Machine-learning estimates, not calculations

{"formula": "I4/mcm V5Si3(110) on P-31m Ta2N(0001)", "xc": "ML-r2SCAN+rVV10", "work of separation [J/m2]": 5.15}
{"formula": "hexagonal V2AlC(0001) grown on trigonal Mg4Ta2O9(0001)", "xc": "ML-r2SCAN+rVV10", "remark": "this method failed a lab check: work of separation", "work of separation [J/m2]": 2.72}
{"formula": "hexagonal Pm(0001) grown on A15 Nb3Te(100)", "xc": "ML-r2SCAN+rVV10", "work of separation [J/m2]": 2.82}
{"formula": "rock-salt GdSb(100) grown on tetragonal FeGa3(001)", "xc": "ML-r2SCAN+rVV10", "remark": "this method failed a lab check: work of separation", "work of separation [J/m2]": 1.68}
{"formula": "hexagonal TaSi2(0001) grown on pyrite-type PdSb2(111)", "xc": "ML-r2SCAN+rVV10", "work of separation [J/m2]": 3.01}
{"formula": "cubic YbHg(111) grown on cubic LaP(100)", "xc": "ML-r2SCAN+rVV10", "remark": "this method failed a lab check: work of separation", "work of separation [J/m2]": 1.32}
{"formula": "fcc Co(110) grown on rhombohedral SrZrN2(10-14)", "xc": "ML-r2SCAN+rVV10", "remark": "this method failed a lab check: work of separation", "work of separation [J/m2]": 2.44}
{"formula": "marcasite-type NiSb2(101) grown on tetragonal AgInSe2(101)", "xc": "ML-r2SCAN+rVV10", "remark": "this method failed a lab check: work of separation", "work of separation [J/m2]": 0.67}
{"formula": "orthorhombic Mo2C(010) grown on rhombohedral Ba2PCl(0001)", "xc": "ML-r2SCAN+rVV10", "remark": "this method failed a lab check: work of separation", "work of separation [J/m2]": 1.18}
{"formula": "L12 ThRh3(110) grown on hexagonal SrP(10-10)", "xc": "ML-r2SCAN+rVV10", "remark": "this method failed a lab check: work of separation", "work of separation [J/m2]": 2.75}
{"formula": "orthorhombic Ni3B(010) grown on hexagonal Cd(10-10)", "xc": "ML-r2SCAN+rVV10", "work of separation [J/m2]": 3.05}
{"formula": "L21 Co2FeAl(111) grown on tetragonal Nb3B2(111)", "xc": "ML-r2SCAN+rVV10", "work of separation [J/m2]": 4.66}
{"formula": "P21/m ZrTe3(10-1) on P63/mmc Ru(10-10)", "xc": "ML-r2SCAN+rVV10", "work of separation [J/m2]": 2.54}
{"formula": "Pm-3m PdCu3(111) on P6/mmm SrPd5(10-10)", "xc": "ML-r2SCAN+rVV10", "work of separation [J/m2]": 3.36}
{"formula": "cubic Ir(111) grown on hcp Lu(0001)", "xc": "ML-r2SCAN+rVV10", "work of separation [J/m2]": 5.24}
{"formula": "P-6m2 NbN(10-11) on Pnma NiSi(001)", "xc": "ML-r2SCAN+rVV10", "work of separation [J/m2]": 3.59}